PuIr3 [Pm-3m]
functional: ML-DFT (r2SCAN)
spin polarization ratio at the Fermi energy (absolute value): 3 %

rhombohedral NaHF₂ (01-12)/orthorhombic BeSiN₂ (100)
functional: ML-r2SCAN+rVV10 with HSE06 band edges
conduction band offset ΔEc (positive if lower in BeSiN₂): -1.4 eV

Br₂Cl₄Cs₂ErIn [Cmc2₁]
functional: ML-r2SCAN+rVV10
atomization energy per atom: 3.8 eV per atom

O₂₄P₆Pb₄Sr [R-3]
functional: ML-DFT (r2SCAN)
estimated smallest direct gap including spin–orbit coupling (SOC): 2.5 eV

Cmcm VB(010) on Fm-3m HoS(100)
functional: ML-r2SCAN+rVV10
contact potential difference (CPD): 1.6 eV

BaGaMgPt [R3m]
functional: ML-DFT (r2SCAN)
elastic modulus: 48 GPa

FeGaO₄ [I-43m]
functional: ML-r2SCAN+U
vibrational Helmholtz free energy at 298 K: 43 meV atom⁻¹

AcB₂Cs₃O₆ [P-3m1]
functional: ML-r2SCAN shifted to the HSE06 gap
Abbe number (νd): 50

Al₂Au₃Ca₂Co₃Pd₂ [R-3m]
functional: ML-DFT (r2SCAN)
Im ε_inter at ħω = 1.5 eV: 23

Mg8Ir8O27 [Pm]
functional: ML-DFT (r2SCAN)
atomization energy per atom: 5.0 eV per atom

AlCuScZr [F-43m]
functional: ML-DFT (r2SCAN)
logarithmic volume derivative of the magnetic moment: 1.1

Ge₁₄Mg₂Na₇Pd₂₁Y₃ [I4mm]
functional: ML-DFT (r2SCAN)
net spin moment: 0.00 Bohr magnetons per atom